HoTe in P6₃/mmc, hexagonal, neutral point defect V_Te, tellurium-rich environment; ML-DFT (r2SCAN); unrelaxed formation energy: 4.27 eV
Fe3Zn in I4/mmm, neutral Zn vacancy, Zn-rich; ML-DFT (r2SCAN); unrelaxed formation energy: 2.14 eV